{"formula": "hexagonal CuHfAsP", "sg": "No. 187", "xc": "ML-r2SCAN meta-GGA", "width of the hyperbolic region [eV]": 0.00}
{"formula": "Sc2RhMg3", "sg": "Fmmm", "xc": "ML-r2SCAN meta-GGA", "width of the hyperbolic region [eV]": 0.00}
{"formula": "tetragonal Co₂NiPdN", "sg": "No. 123", "xc": "ML-r2SCAN meta-GGA", "width of the hyperbolic region [eV]": 0.00}
{"formula": "monoclinic Y₈Sc₂SiGeSe₄", "sg": "No. 10", "xc": "ML-r2SCAN meta-GGA", "width of the hyperbolic region [eV]": 0.00}